compound	space group	theory	Drude plasma frequency [eV]
Cu₅Te₃Ir₁₀Pd₆Pt₁₂	I4̄c2	ML-r2SCAN meta-GGA	3.18
Rh₃Pt₃Ga₉Ba₁₁	P4/nmm	ML-r2SCAN meta-GGA	1.79